triclinic SrCr(AsO₄)₂ in #2; ML-r2SCAN+U; mean electron effective mass: 8.3 electron masses
monoclinic CsNaSi₆As₆ in #11; ML-r2SCAN; mean electron effective mass: 0.51 electron masses
rhombohedral Mg₂CrFe₂SO₈ in #146; ML-r2SCAN; mean electron effective mass: 6.6 electron masses
trigonal Rb₃LuAs₂ in #164; ML-r2SCAN; mean electron effective mass: 0.31 electron masses
tetragonal La₄Y₄Al₃Ga₂Co₃O₂₄ in #82; ML-r2SCAN; mean electron effective mass: 2.20 electron masses
Sr(H2PO4)2 in P1; ML-r2SCAN+rVV10; mean electron effective mass: 0.51 electron masses
rhombohedral BaGeF₆ (barium hexafluorogermanate) in #148; ML-r2SCAN; mean electron effective mass: 0.60 electron masses
orthorhombic SrMnTe₂ in #63; ML-r2SCAN; mean electron effective mass: 0.66 electron masses